Learned estimates of DFT results for materials that may not exist.

ML-r2SCAN meta-GGA run on CuRh2Mo (No. 10) finished: absorption cross section per particle volume (C_abs/V) for a small sphere immersed in water, 400 to 700 nm = 8.42 μm²/μm³
ML-r2SCAN meta-GGA run on Ag5Cu4Ga (P4/mmm) finished: absorption cross section per particle volume (C_abs/V) for a small sphere immersed in water, 400 to 700 nm = 26.9 μm²/μm³